Estimates, from a fitted model

Columns: ML-estimated band gap [electron volts]; ML-estimated heat conductivity [W m⁻¹ K⁻¹]
Mg$_{0.27}$Sc$_{1.73}$O$_{3}$, 6.1, 8
K$_{3}$DyAs$_{2}$O$_{8}$, 5.2, 2.0
ReCaF$_{9}$, 3.6, 1.1
CdCu$_{2}$Sn$_{0.9}$Te$_{4}$Pd$_{0.1}$, 0.73, 2.1
Sn0.73Al0.27O2, 4.2, 29
Sn$_{4}$RbSb$_{5}$Se$_{12}$, 1.0, 0.57
Li$_{0.2}$Ni$_{0.8}$O, 3.4, 14
GeTe0.9Se0.1, 0.65, 1.3
Cd$_{0.98}$Al$_{0.02}$O, 2.6, 6.7
LaCdCuTe3, 1.1, 0.8
Zn5B2Sb4W2O20, 3.4, 1.2
Hg$_{3}$SbS$_{4}$Br, 2.3, 0.42
Bi$_{2}$Tl$_{3}$Ce$_{3}$Se$_{9}$, 0.74, 0.59
AlGaHgTe$_{4}$, 1.5, 1.0
Na$_{0.5}$Cu$_{0.5}$In$_{5}$S$_{8}$, 1.8, 1.6
CsEu2Br5, 3.2, 0.72